Approximate values: calculated results with some random noise added.

Note on Sb in place of Si at the interface of GaP on Si(001) (1.69×10¹⁴ per cm²): segregation energy relative to bulk silicon with approximate DFT-r2SCAN is about -0.05 eV.
Within the approximate HSE06+SOC approximation, the E$_{seg}$ relative to the bulk for C in a void of the film (site 1, with 3 Ti and 1 Ge as neighbours) at a contact of amorphous Ti0.50Ge0.50 on Ge, sample 2 takes the value -0.98 eV.
Within approximate r²SCAN+rVV10, the work of interfacial separation for P4/mmm MnPt(110) on P21/m MoTe2(001) comes to about 1.1 J m⁻².
The entry for Si on Al's site in wurtzite AlN (P63mc) records the approximate DFT-HSE06 (+/−) charge transition level above the VBM as about 5.47 eV.
With the approximate DFT-HSE06 functional, the (0/−) charge transition level above the VBM for a substitutional beryllium impurity at the silicon site in 4H-SiC (P6$_3$mc) works out to about 1.0 eV.
Within the approximate DFT-r2SCAN approximation, the energy to transfer the dopant from the Si$_{0.25}$Ge$_{0.75}$ interior to the interface for Tl_Ge or Tl_Si at the Ge/Si$_{0.25}$Ge$_{0.75}$(001) heterointerface (areal density 0.79 × 10¹⁴ cm⁻²) (remark: the alloy is an ordered stand-in) takes the value about -0.1 eV.
Property: energy on the Ga site in the first atomic layer of GaAs relative to the main interface site; system: interfacial Al occupying Ga or In lattice sites in the In$_{0.25}$Ga$_{0.75}$As/GaAs(001) heterostructure (areal density 1.56 × 10¹⁴ cm⁻²); approximate DFT-HSE06 value: 0.04 eV.
The highest transition-state energy among solute hops that approximate DFT-HSE06 assigns to Ca migration by the vacancy mechanism in ZnTe (F-43m, zinc-blende, on Zn's site, paired with a vacancy of Zn, charge -2) is 0.41 eV.
